Estimates for ideal, clean interfaces

Nb3Au(110) grown on ZrSi(010) | surrogate r²SCAN+rVV10 | work of separation: 3.85 J/m²
Pd2Ge(10-10) grown on RuSi(110) | surrogate r²SCAN+rVV10 (remark: this method failed a lab check: work of separation) | work of separation: 3.48 J/m²
Cmce Ga(100) on C2/m TiO(20-1) | surrogate r²SCAN+rVV10 | work of separation: 1.95 J/m²
Cu2CdSiTe4(103) grown on rhombohedral GeTe(11-20) | surrogate r²SCAN+rVV10 | work of separation: 0.42 J/m²
R-3m NaInSe2(11-20) on R3m MoS2(0001) | surrogate r²SCAN+rVV10 | work of separation: 0.27 J/m²
SrRuO3(010) grown on RbGeI3(110) | surrogate r²SCAN+rVV10 (remark: this method failed a lab check: work of separation) | work of separation: 0.52 J/m²
Nb2B3(010) grown on Cu3Al(100) | surrogate r²SCAN+rVV10 | work of separation: 3.73 J/m²
Ni3S2(10-11) grown on SrP(10-10) | surrogate r²SCAN+rVV10 (remark: this method failed a lab check: work of separation) | work of separation: 1.46 J/m²
monoclinic MoO2(10-1) grown on Sr3V2O8(0001) | surrogate r²SCAN+rVV10 (remark: this method failed a lab check: work of separation) | work of separation: 0.75 J/m²
FePt(001) grown on YbSi2(11-20) | surrogate r²SCAN+rVV10 | work of separation: 3.47 J/m²
Fm-3m Ca(111) on Pm-3n Nb3Sn(111) | surrogate r²SCAN+rVV10 | work of separation: 2.04 J/m²
LiTa3O8(110) grown on cubic GeTe(110) | surrogate r²SCAN+rVV10 | work of separation: 0.41 J/m²
Hf3Ge2(100) grown on K3AuO(100) | surrogate r²SCAN+rVV10 (remark: this method failed a lab check: work of separation) | work of separation: 1.11 J/m²
P63/mmc Nd(0001) on Cmcm Nb2B3(010) | surrogate r²SCAN+rVV10 | work of separation: 3.04 J/m²
Na4OI2(001) grown on MgS(100) | surrogate r²SCAN+rVV10 | work of separation: 0.24 J/m²
TiSb2(112) grown on ScPt(111) | surrogate r²SCAN+rVV10 | work of separation: 2.06 J/m²
PdSb2(111) grown on Ta3AlC2(0001) | surrogate r²SCAN+rVV10 | work of separation: 3.16 J/m²
Re(0001) grown on Ti9Se2(010) | surrogate r²SCAN+rVV10 | work of separation: 3.19 J/m²
P63/mmc V2GaC(0001) on R-3m B6P(0001) | surrogate r²SCAN+rVV10 (remark: this method failed a lab check: work of separation) | work of separation: 5.4 J/m²
Mo(110) grown on CuAl(11-2) | surrogate r²SCAN+rVV10 | work of separation: 4.08 J/m²
I41/a BaWO4(112) on I4/mmm BaO2(001) | surrogate r²SCAN+rVV10 | work of separation: 0.53 J/m²
Mo3Ge(100) grown on Ti(0001) | surrogate r²SCAN+rVV10 | work of separation: 5 J/m²
B6O(10-11) grown on AgCl(100) | surrogate r²SCAN+rVV10 | work of separation: 1.6 J/m²
Co2FeAl(100) grown on LuMg(100) | surrogate r²SCAN+rVV10 | work of separation: 3.75 J/m²